Calculated results with some random noise added

A nearest-neighbor pair of In at a Hf site and Ca substituting for Hf in monoclinic HfO2 in P21/c was studied in approximate HSE06 (remark: the host may rearrange around Ca_Hf–In_Hf(-1); the host may rearrange around Ca_Hf(0)), where its binding energy of the -1 complex equals 0.61 eV. Within approximate HSE06, the Hf_Ga-O_i pair in monoclinic Ga2O3 is found to have a binding energy with the Fermi level at mid-gap of 0.35 eV.